# Estimates from a network trained on simulations for possibly hypothetical materials

Calculations on AgCo2Hg8 in Imm2, No. 44 with ML-r2SCAN yield a shear modulus of 10.7 GPa.
Calculations on Pd2HfLu in P4/mmm, No. 123 with ML-r2SCAN yield a shear modulus of 35.2 GPa.
Calculations on Mn4TlS8 in R-3m, No. 166 with ML-PBEsol yield a shear modulus of 19.8 GPa.
Calculations on Fe10Sc3La2Si5C5 in Cmcm, No. 63 with ML-r2SCAN yield a shear modulus of 86 GPa.